Task: estimate the ML model of the study of adsorption in HSE06+D4 (starting from r2SCAN+rVV10's structures) result for the (120) KIn<sub>2</sub>AsS<sub>2</sub> surface (Cc, #9).
Answer: adsorption energy of O by HSE06+D4 1.1 eV